Within ML-r²SCAN, a neutral O monovacancy in VMg₂LuO₆ in Cmcm (O-rich) is found to have a formation energy E_f of 5.6 eV. the interface of In₀.₀₆₂₅Al₀.₁₂₅Ga₀.₈₁₂₅N with In₀.₂₅Al₀.₅₆₂₅Ga₀.₁₈₇₅N, coherently strained to (0001)-oriented AlN was studied in ML-HSE06 + spin-orbit coupling (remark: this method failed a lab check), where its conduction band lineup (second layer measured from the first layer) equals -0.1 eV. the MgCl₂·H₂O (011) surface in Pnma (from the bulk band edges) was studied in ML-r2SCAN+rVV10, where its ionization potential (IP) equals 8.1 eV. the ScMg₆ (100) surface in Cmcm was studied in ML-r²SCAN, where its work function Φ equals 3.6 eV. Within an ML model of a dielectric-dependent hybrid + spin-orbit coupling, β-Al0.5In0.25Ga1.25O3/β-Al1.25In0.5Ga0.25O3 on β-Al0.75Ga1.25O3(−201) (remark: this method failed a lab check) is found to have a conduction band lineup (second layer measured from the first layer) of 0.3 eV. Within ML-r2SCAN+rVV10 with HSE06 band edges, a film of Sr₂In₂O₅(100) on tetragonal BaTiO₃(100) is found to have a valence band lineup (film measured from the substrate) of 1.8 eV. Within ML-r²SCAN, amorphous SiO₂/HfO₂ with a mixed-oxide dipole layer (75% Te, 25% Tm) (remark: a learned potential made the glass; this method failed a lab check; the HfO2 is largely crystalline) is found to have a V_t shift of -0.68 V. Within ML-r2SCAN+U, V₂TiLiO₆ in P1 is found to have an incompressibility of 162 GPa. monolayer HfSe₂ in contact with VTe₂ was studied in ML-r2SCAN+rVV10 with HSE06 band edges (remark: this method failed a lab check), where its Schottky barrier height for electrons equals 0.3 eV. LaKSiSe₄ in P2₁ was studied in ML-r²SCAN, where its r2SCAN-BTE orientationally averaged lattice thermal conductivity at 300 K in the isotopically pure limit equals 0.6 W/(m·K). Within ML-r²SCAN, a Lu₃W electrode on a-HfSiO₄ (remark: a learned potential made the glass; this method failed a lab check) is found to have a Φ_m,eff of 3.7 eV. Within ML-r²SCAN, the Na₂BaMgP₂O₈ (0001) surface in P-3 is found to have an ionization potential (IP) of 5.6 eV.